# Learned estimates of DFT results

* ordered In$_{0.25}$Ga$_{0.25}$Al$_{0.5}$Sb (I$\bar{4}$, #82): ML-r2SCAN+rVV10 Pugh's ratio B/G 1.77
* Ni5PtIn2 (I4/mmm): ML-DFT (r2SCAN) Pugh's ratio B/G 2.38
* CsAu$_{3}$Ga$_{2}$ intermetallic (Pnma, #62): ML-DFT (r2SCAN) Pugh's ratio B/G 2.75
* As1 B2 Er4 Te1 (P2/m, #10): ML-r2SCAN+rVV10 Pugh's ratio B/G 1.47
* Ti2MnGa3 (Cmmm): ML-DFT (r2SCAN) Pugh's ratio B/G 1.51
* NbZnWMo2 (P2/m): ML-DFT (r2SCAN) Pugh's ratio B/G 2.32
* Ga1 Ni2 Pd1 Ta2 Zr2 (P2/m, #10): ML-DFT (r2SCAN) Pugh's ratio B/G 2.91
* Ga8 Mg7 Se9 Te10 (I$\bar{4}$, #82): ML-r2SCAN+rVV10 Pugh's ratio B/G 2.04